| compound | space group | method | reflectance (650 nm) [%] |
|---|---|---|---|
| orthorhombic Ni<sub>2</sub>RuIr<sub>2</sub> | Immm | ML-r2SCAN | 76.9 |
| hexagonal Ba<sub>10</sub>Ag<sub>2</sub>P<sub>3</sub>Pd<sub>5</sub> | P-6m2 | ML-r2SCAN | 37.3 |
| tetragonal Ga<sub>14</sub>AlH | P4/mmm | ML-r2SCAN | 90.6 |
| orthorhombic La<sub>2</sub>OsHf<sub>3</sub>Sb<sub>4</sub> | P2<sub>1</sub>2<sub>1</sub>2<sub>1</sub> | ML-r2SCAN | 43.9 |
| orthorhombic FeRhIn | Cmcm | ML-r2SCAN | 53.8 |
| rhombohedral Nd<sub>2</sub>BiS | R3m | ML-r2SCAN | 39.6 |
| hexagonal Zr<sub>6</sub>NaSe<sub>2</sub> | P-62m | ML-r2SCAN | 56.7 |
| monoclinic Si<sub>2</sub>BiB<sub>4</sub>Ir | P2<sub>1</sub>/m | ML-r2SCAN | 44.9 |
| cubic MgRhBi | F-43m | ML-r2SCAN | 52.2 |
| cubic HfTi<sub>2</sub>C<sub>3</sub> | F-43m | ML-r2SCAN | 46.9 |
| Ca3Ag2In | P4/mmm | ML-r2SCAN | 65.4 |
| rhombohedral La<sub>2</sub>Pt<sub>3</sub>NiSi<sub>4</sub> | R3 | ML-r2SCAN | 47.5 |
| tetragonal Nb<sub>3</sub>MoMn<sub>2</sub> | P4/mmm | ML-r2SCAN | 62.0 |
| tetragonal La<sub>2</sub>Rh<sub>4</sub>PdAs<sub>3</sub> | P-4m2 | ML-r2SCAN | 51.6 |
| monoclinic TiNbO<sub>4</sub> | P2/m | ML-r²SCAN+rVV10 | 12.5 |
| triclinic NiCu<sub>2</sub>Ta<sub>9</sub> | P-1 | ML-r2SCAN | 62.9 |
| Ta6MnMo2W7 | Pm | ML-r2SCAN | 58.7 |
| hexagonal CaCo<sub>2</sub>Zn<sub>9</sub> | P6/mmm | ML-r2SCAN | 57.6 |
| cubic Ba<sub>5</sub>Ca<sub>2</sub>La<sub>3</sub>Zn<sub>4</sub> | F-43m | ML-r2SCAN | 61.2 |
| La6Mg23As | Fm-3m | ML-r2SCAN | 67.6 |
| Si2AlIr | Amm2 | ML-r2SCAN | 46.3 |
| Sr2BiAl3 | Fmmm | ML-r2SCAN | 45.2 |
| cubic Ti<sub>3</sub>AgSi | Pm-3m | ML-r2SCAN | 55.5 |
| orthorhombic La<sub>3</sub>AuCu<sub>10</sub> | Pmmm | ML-r2SCAN | 65.1 |
| monoclinic Yb<sub>6</sub>Si<sub>5</sub>W<sub>7</sub>N<sub>3</sub> | P2<sub>1</sub>/m | ML-r2SCAN | 47.3 |
| tetragonal CuZn<sub>4</sub>Rh | I4/mcm | ML-r2SCAN | 64.5 |
| rhombohedral SrHfGe<sub>2</sub> | R-3m | ML-r2SCAN | 46.5 |
| hexagonal Pd<sub>2</sub>InAl<sub>2</sub> | P6<sub>3</sub>/mmc | ML-r2SCAN | 56.0 |
| Ti5Mn7 | P-3m1 | ML-r2SCAN | 53.9 |
| cubic Pd<sub>2</sub>CuIn | Fm-3m | ML-r2SCAN | 62.9 |
| Cu2PtAl | F-43m | ML-r2SCAN | 80.4 |
| BaSc2YIn4 | R-3m | ML-r2SCAN | 57.4 |